Estimates, from a fitted model

Table. ML-estimated band gap E_g [eV].
Ga2SiTe | 1.45
Er2Fe2Se2O3 | 1.57
CdGe0.2Sn0.8As2 | 0.30
Sb1.94Cr0.06Te3 | 0.26
K3Er(AsSe4)2 | 1.66
Ce3Mo0.8Re0.2O7 | 1.88
Rb4LiCu3Br11 | 1.63
CuCoSO | 0.99